| formula | space group | case | method | remark | result |
|---|---|---|---|---|---|
| Fm-3m CaO (100) grown on Pnma LaCrO3 (100) | - | - | ML-r2SCAN+rVV10 with HSE06 band edges | - | valence offset (film less substrate) 0.04 eV |
| BaTeBr4(40-1) surface | C2/m | - | ML-r2SCAN meta-GGA | - | surface energy 0.07 J/m2 |
| Y2Mn3Fe | R-3m | (01-12) surface | an ML model of the study of adsorption in HSE06 (starting from r2SCAN's structures) | - | adsorption energy of OH by HSE06 -2.17 eV |
| aluminum vanadium oxide (Al3VO6) | C2/m | - | ML-r2SCAN+U | without LO-TO splitting | top optical phonon 857 cm-1 |
| Li2Mg3Zn3P2N8 | P-43m | - | ML-r2SCAN meta-GGA | - | bulk modulus 151 GPa |
| Mg6AsPN2 | I-42m | - | ML-r2SCAN+rVV10 | - | predicted band gap 2.01 eV |
| amorphous Te49Si45Ti6 oxide | - | - | ML-r2SCAN meta-GGA | a learned potential made the glass | static dielectric constant 11.0 |
| Au (100)/1L ZrS3 junction | - | - | ML-r2SCAN+rVV10 with HSE06 band edges | this method failed a lab check | electron barrier 0.17 eV |
| amorphous HfO2-GeO2 (44 mol% GeO2, balance HfO2) | - | - | ML-r2SCAN meta-GGA | a learned potential made the glass | static dielectric constant 13.1 |
| Sb (antimony) | Cmce | Au at infinite dilution | ML-r2SCAN+rVV10 | - | heat of solution from its element 0.52 eV |
| Be7SiSb6 | P-4m2 | - | ML-r2SCAN meta-GGA | - | electronic permittivity by r2SCAN 13.3 |
| amorphous As74Al26 oxynitride with 14% N | - | - | an ML model of a learned potential | - | density 3.65 g/cm³ |